Every entry in this file is a machine-learned estimate of what the listed functional would return, not a calculated or measured result. Some random noise has been added.

ML-HSE06 puts the binding energy (separated minus paired, all defects neutral) for Si (Fd-3m) with the Ti_Si substitutional defect sitting right next to a vacancy on the Si sublattice at 2.81 eV.
Note on the defect in Si made by adding an interstitial Au atom to a vacancy with one Zn on neighbouring lattice sites (remark: all defects neutral): interstitial-to-cluster binding energy with ML-HSE06 is 5.3 eV.
Within the ML-r2SCAN+rVV10 approximation, the relaxed work of separation (impurity left on the energetically preferred surface) for GaN(10-10) (wurtzite structure) covered first with C at 0.50 monolayer coverage and then with Nb(110) (remark: this method failed its lab check) takes the value 2.3 J/m².
Q: What is the ML-r2SCAN dopant segregation energy (best interface site relative to the semiconductor interior, negative if the interface is preferred) for a single N atom replacing Si at the interface between Hf3Ge2 and Si(001) (remark: an idealized interface)? A: -2.4 eV.
Our ML-r2SCAN estimate of the bulk-to-interface transfer energy (dopant energy at the best interface site minus that in the semiconductor) for Sb substituting for Si at the interface of Si(111) with an overlayer of BeAu (relaxed from COD 1510595) (remark: an idealized interface) is about -0.7 eV.
For the Co(0001)/SiO2(101) (α-cristobalite structure) boundary decorated with N impurities at 7.3e14 cm⁻² (remark: not checked against measurements), the relaxed film-substrate work of separation expected from ML-r2SCAN is 0.3 J/m2.
ML-r2SCAN relaxed interfacial work of separation for a film of Ag(111) on TiO2(110) (rutile structure) with S at 1/2 monolayer coverage at the interface (remark: not checked against measurements): 0.1 J/m2.
Applied to the interface between Au(111) and Nb-ended aluminium diboride-type NbB2(0001) containing 1.08 ML of S (remark: not checked against measurements), ML-r2SCAN gives the relaxed film-substrate work of separation as about 0.47 J/m².
What does ML-HSE06 give for the neutral binding energy (referenced to the two isolated neutral defects, positive if pairing is favoured) of the P-on-Se substitution in the first coordination shell of a single Se vacancy in bulk 2H-WSe2? 0.2 eV.
